Neural-network predictions for materials that may not exist:

| Crystal | Functional | Remark | Elastic modulus [GPa] |
|---|---|---|---|
| a-Al2O3-TiO2 (molar ratio 49.3:50.7) | ML-r²SCAN+rVV10 | a learned potential made the glass | 149 |